Predictions of a model fitted to DFT for known or invented materials (not calculations).

## amorphous Si65Sr20Ge15 oxide
ML-r²SCAN+rVV10 results
remark: a learned potential made the glass
formation energy: -2.9 eV/atom

## hexagonal CdSe(11-20)/La2O2Te(103) interface
ML-r²SCAN+rVV10 with HSE06 band edges results
valence offset (film less substrate): -0.7 eV

## face-centered tetragonal indium metal, dilute-limit Al incorporation
ML-r2SCAN meta-GGA results
heat of solution from its element: 0.6 eV

## elemental sulfur (S) (P63/mmc, #194), point defect Cu_i, in the growth that favours it most
ML-r²SCAN with HSE06 band edges results
remark: further charges may be stable
formation energy with Fermi level in mid gap: 1.4 eV

## beta-bismuth orthoniobate, point defect Sn_Bi, in the growth that favours it most
ML-r²SCAN with HSE06 band edges results
remark: further charges may be stable
formation energy with Fermi level in mid gap: 0.9 eV

## CuLiLu2Se4 (P21/c, #14)
ML-r2SCAN meta-GGA results
electronic permittivity by r2SCAN: 7.0

## melt-quenched amorphous La2O3–TiO2–Nb2O5 (44.2 mol% La2O3, 45 mol% TiO2, 10.9 mol% Nb2O5)
ML-r2SCAN meta-GGA results
remark: a learned potential made the glass
static dielectric constant: 24

## BaSc10Al2 (R32), (0001) surface
ML-r2SCAN meta-GGA results
work function: 2.7 eV